At the ML-r2SCAN+D3 level, a-Ge–Se–S (55 at.% Ge, 28 at.% Se and 17 at.% S) (remark: a learned potential made the glass) shows an energy of formation (E_form) of -0.09 eV/atom. At the ML model of the study of a defect (r2SCAN, against HSE06's band edges) level, the H(i) defect in Ba2Sb7I (P2_13) (remark: further charges may be stable) shows a defect formation energy for a midgap Fermi level, minimized over the allowed atomic chemical potentials of 1.39 eV. According to an ML model of a dielectric-dependent hybrid + spin-orbit coupling, the KTaO3/NaNbO3 heterojunction on GdScO3(001) (remark: this method failed a lab check) has a valence band offset (KTaO3 relative to NaNbO3) of -0.17 eV. At the ML-r2SCAN+rVV10 level, a MoSe2(0001)/TiB2(10-11) junction (remark: this method failed a lab check) shows a work of separation of 0.71 J/m^2. At the ML-r2SCAN+rVV10 level, the Sc_Y + Y_Sc antisite pair in Y3ScAs2 (Ibam) (charge: 0) shows a close anti-site pair energy of 0.04 eV. At the ML-r2SCAN on a learned potential's paths level, silicon diffusion via vacancies in Co3Si (Cmcm) (path: the easiest) shows a migration energy of 1.20 eV. At the ML-HSE06 level, Fe5AlHf2 (P-4m2) shows a predicted band gap of 0.00 eV. According to ML-r2SCAN, In7TaMo12O48 (P1) has an enthalpy of formation of -2.08 eV/atom. According to ML-r2SCAN, LiMgAl3Re2Ni (P3m1) has a bulk modulus of 144 GPa. According to ML-HSEsol, ordered CdTe0.5S0.5 (P3m1) (remark: without LO-TO splitting) has an ω_max(Γ) of 262 1/cm. According to ML-r2SCAN+rVV10, a-Ti-Te-O-N (cation ratio Ti:Te = 94:6, N/(N+O) = 0.16) (remark: a learned potential made the glass) has a Young's modulus of elasticity of 133 GPa. At the ML-r2SCAN with HSE06 band edges level, the Sn(O) defect in orthopyroxene magnesium metagermanate (in the growth that favours it most) (remark: further charges may be stable) shows a formation energy with the Fermi level at midgap of 3.90 eV. At the ML-r2SCAN+rVV10 with HSE06 band edges level, the CaF2(110)/BaSnF6(11-20) interface shows a valence band offset (CaF2 relative to BaSnF6) of 1.11 eV. At the ML-r2SCAN level, CaY2Zn2 (Cmcm) shows an unscreened plasma frequency of 2.77 eV. According to an ML model of the study of adsorption in HSE06+D4 (starting from r2SCAN's structures), a (21-30)-oriented surface of Th3Mg2TiN6 (P6_3/mcm) has a hydrogen adsorption energy E_ads at the HSE06-D4 level of -1.03 eV. At the ML-r2SCAN level, K2Rb2Cd2SnPb (Ama2) shows a high-frequency dielectric constant of 10.8. According to ML-r2SCAN, a (112)-oriented surface of ScRh2Ge (Cmcm) has a vacuum work function of 4.29 eV. At the ML-r2SCAN with HSE06's shift level, amorphous Ge13Sb13Se74 (remark: a learned potential made the glass; this method failed a lab check) shows a predicted Tauc gap of 1.53 eV. At the ML-HSE06 level, Ra3CaO4 (R-3m) shows a predicted band gap of 3.27 eV. According to ML-r2SCAN+rVV10, C11H20N2O (P2_1) has an electron band mass of 4.7 mₑ. At the ML-r2SCAN+rVV10 with HSE06 band edges level, the Bi2O2S(110)/Ba3Nb2O8(01-12) interface, fit 2 shows a valence band offset (Bi2O2S relative to Ba3Nb2O8) of 2.27 eV. According to ML-r2SCAN, the amorphous HfSiO4/AgIr interface (remark: a learned potential made the glass) has a work of separation with slabs frozen at the interface geometry of 0.43 J/m^2. At the ML-r2SCAN level, Sm3BiO6 (R-3) shows a hole effective mass mh* of 2.94 mₑ. At the ML-r2SCAN+rVV10 on a learned potential's paths level, interstitial selenium diffusion in V4MoSe10 (R3m) (path: the easiest) shows a migration energy of 0.36 eV.